MnNaKO2 (P42/m); ML-r²SCAN+U and PBEsol+U; static dielectric constant: 11.4
BiMnS2Cl (Pmn21); ML-r²SCAN+rVV10 and PBEsol+U; static dielectric constant: 31.2
AlCuP2WSe9 (P42/m); ML-r²SCAN and r²SCAN+rVV10; static dielectric constant: 7.5
Li4Cs8Ge12SbAs3 (P2/m); ML-DFT-r2SCAN; static dielectric constant: 11.0
Al10TiBa3O20 (C2/m); ML-DFT-r2SCAN; static dielectric constant: 12.1
SnHf3O8 (I-42m); ML-DFT-HSE06; static dielectric constant: 53.5
yttrium molybdate (Pbcn); ML-r²SCAN+U and HSE06; static dielectric constant: 6.8
KGdS2O8 (P21); ML-DFT-r2SCAN; static dielectric constant: 7.4
copper niobium sulfide (I-4); ML-r²SCAN and r²SCAN+rVV10; static dielectric constant: 8.1
Rh2Ni7O10 (P-1); ML-r²SCAN+U and PBEsol+U; static dielectric constant: 13.0
Al7Ba6F35 (Pnnm); ML-DFT-r2SCAN; static dielectric constant: 8.6
AgZn2AlO4 (I41/amd); ML-DFT-r2SCAN; static dielectric constant: 9.5
C14H8RaF4N4O4 (P-1); ML-r²SCAN+rVV10 and HSE06; static dielectric constant: 4.39
InZn2AgS4 (P3m1); ML-r²SCAN and r²SCAN+rVV10; static dielectric constant: 10.3
Sr2Ge3HN5 (P-3m1); ML-DFT-r2SCAN; static dielectric constant: 14.7
Cr3KO8 (C2/m); ML-r²SCAN+U and HSE06; static dielectric constant: 7.4
erbium disilicate (Cmc21); ML-DFT-r2SCAN; static dielectric constant: 10.5
Zn2CaF6 (Pnma); ML-DFT-r2SCAN; static dielectric constant: 8.5
ordered BaTe0.75S0.25 (R-3m); ML-r²SCAN and r²SCAN+rVV10; static dielectric constant: 12.0
Ga2TlKCl8 (R-3); ML-r²SCAN+rVV10; static dielectric constant: 8.4
GaIn7Ge4Se20 (P-1); ML-r²SCAN and r²SCAN+rVV10; static dielectric constant: 12.0
Sc2Te2S2O13 (P-1); ML-DFT-r2SCAN; static dielectric constant: 11.5
ZnY2P2O10 (Cmcm); ML-DFT-r2SCAN; static dielectric constant: 8.9
LiSr2Ga(CN2)4 (Pban); ML-r²SCANh; static dielectric constant: 9.8
PbSrS3 (Pc); ML-DFT-r2SCAN; static dielectric constant: 26.3
WNa4O2N2 (P-1); ML-DFT-r2SCAN; static dielectric constant: 6.38
Y3SbO7 (Pnma); ML-r²SCAN, with HSE06's ε∞; static dielectric constant: 20.5
SmAlO3 (Pnma); ML-PBE0; static dielectric constant: 18.5
cesium zirconium phosphate (R-3c); ML-DFT-r2SCAN; static dielectric constant: 10.0
V2PtMg2O8 (Cmce); ML-r²SCAN+U, with HSE06's ε∞; static dielectric constant: 9.3
CuGdSrTe3 (Cmcm); ML-DFT-r2SCAN; static dielectric constant: 16.9
SnZnBaSe4 (P4/nbm); ML-r²SCAN and r²SCAN+rVV10; static dielectric constant: 9.6